Estimated by a model fitted to DFT

* monoclinic HfO2 [P21/c], C on Hf's site next to Te on O's site: estimated HSE06 (remark: shallow levels aren't counted) (6+/4+) defect level above the top of the valence band 0.86 eV